Machine-learning estimates, not calculations

[estimated HSE06] polar orthorhombic HfO2, nearest-neighbor pair of phosphorus substituting for hafnium and nitrogen in place of one oxygen atom (remark: shallow levels aren't counted): transition level above valence band (+4/+2) = 1.82 eV
[ML-HSE06] wurtzite AlN, nearest-neighbor pair of a Li interstitial and an Al vacancy (remark: shallow levels aren't counted): transition level above valence band (-1/-2) = 2.16 eV